Estimates, from a fitted model

ML-estimated heat conductivity [W m⁻¹ K⁻¹]
Zr0.91Ti0.09CoSb, 12
Ag3SnTe0.35P6.65, 1.2
GaNiRh, 15
HfIrSb, 7.5
LiSTe2, 1.5
DyW2BrO5, 3.6
CdGa2OS3, 2.3
Fe2MnSe4 (Fd-3m), 2.3
Cd0.2Mn0.8Te, 2.0
Rb9BiTe6, 0.53
As0.1P1.9O3, 3.0
NbNiTe, 6.8
VPtBi, 2.9
SmNiAs, 8
CoGdO6Te, 4.8
ErOs4P12, 6.3
MnCdIn2S5, 1.6
Ho6S2Zn, 3.1
BCuHf, 29
As7Co12Zr2, 2.4
Zn0.61Mg0.39Se (P63mc), 3.7
Bi2Br6Cl3Rb3, 0.27
Ge3NiP4, 9
Ca0.72Sr0.28F2, 4.1
Co0.73Mn0.27S2O4, 2.7
CuLaNaO6Te, 2.6
GeLi8S6, 3.0
Cu0.7332Ag0.4888Ga5.187Se7.591, 2.1
Ga4Se12Sr7Te, 0.72
AgScTe2, 1.0
S3Te, 1.6
Cu0.75Ag0.2In0.94Cr0.06Te2, 1.7